{"compound": "a-In0.5Al0.32Zn0.18O1.41", "method": "ML-r2SCAN with HSE06's shift", "remark": "a learned potential made the glass; this method failed a lab check", "refractive index at 633 nm": 1.95}
{"compound": "amorphous Si39La26Ti24Al11 oxide", "method": "ML-r2SCAN with HSE06's shift", "remark": "a learned potential made the glass; this method failed a lab check", "refractive index at 633 nm": 1.86}
{"compound": "amorphous aluminum silicon oxynitride (Al0.72Si0.28O0.656N0.656)", "method": "ML-r2SCAN with HSE06's shift", "remark": "a learned potential made the glass; this method failed a lab check", "refractive index at 633 nm": 1.86}
{"compound": "a-Nb0.77N0.23 (2.402 g/cm3)", "method": "ML-r2SCAN with HSE06's shift", "remark": "a learned potential made the glass; this method failed a lab check", "refractive index at 633 nm": 2.7}
{"compound": "a-B0.49Si0.25Zn0.16Zr0.1O1.59", "method": "ML-r2SCAN with HSE06's shift", "remark": "a learned potential made the glass; this method failed a lab check", "refractive index at 633 nm": 1.61}
{"compound": "a-La0.45Al0.43W0.12O1.68", "method": "ML-r2SCAN with HSE06's shift", "remark": "a learned potential made the glass; this method failed a lab check", "refractive index at 633 nm": 1.92}
{"compound": "a-Zn0.68In0.23Al0.09O1.16", "method": "ML-r2SCAN with HSE06's shift", "remark": "a learned potential made the glass; this method failed a lab check", "refractive index at 633 nm": 2.06}
{"compound": "amorphous Si59Al37Y4 oxynitride with 22% N", "method": "ML-r2SCAN with HSE06's shift", "remark": "a learned potential made the glass; this method failed a lab check", "refractive index at 633 nm": 1.69}
{"compound": "amorphous silicon aluminum yttrium oxynitride (Si0.56Al0.29Y0.15O0.985N0.53)", "method": "ML-r2SCAN with HSE06's shift", "remark": "a learned potential made the glass; this method failed a lab check", "refractive index at 633 nm": 1.81}
{"compound": "a-Ni0.49Lu0.26H0.15B0.1 (2.541 g/cm3)", "method": "ML-r2SCAN with HSE06's shift", "remark": "a learned potential made the glass; this method failed a lab check", "refractive index at 633 nm": 2.51}
{"compound": "amorphous Ag80Zn20 oxide", "method": "ML-r2SCAN with HSE06's shift", "remark": "a learned potential made the glass; this method failed a lab check", "refractive index at 633 nm": 2.37}
{"compound": "amorphous Ge42Zn34Hf13Ga11 oxide", "method": "ML-r2SCAN with HSE06's shift", "remark": "a learned potential made the glass; this method failed a lab check", "refractive index at 633 nm": 1.88}
{"compound": "a-Si0.5Al0.38B0.12O1.75", "method": "ML-r2SCAN with HSE06's shift", "remark": "a learned potential made the glass; this method failed a lab check", "refractive index at 633 nm": 1.52}
{"compound": "a-Sn0.45Ge0.38Nb0.17O2.08", "method": "ML-r2SCAN with HSE06's shift", "remark": "a learned potential made the glass; this method failed a lab check", "refractive index at 633 nm": 1.94}
{"compound": "a-Si0.54Sn0.28Ge0.18Ox", "method": "ML-r2SCAN with HSE06's shift", "remark": "a learned potential made the glass; this method failed a lab check", "refractive index at 633 nm": 1.64}
{"compound": "a-Sr0.44Ga0.43Al0.13O1.28", "method": "ML-r2SCAN with HSE06's shift", "remark": "a learned potential made the glass; this method failed a lab check", "refractive index at 633 nm": 1.79}